Machine-learning estimates, not calculations

Im-3m Cr(110) on P42/mnm MgF2(110)
functional: surrogate r²SCAN+rVV10
remark: this method failed a lab check: work of separation
work of separation: 0.78 J/m²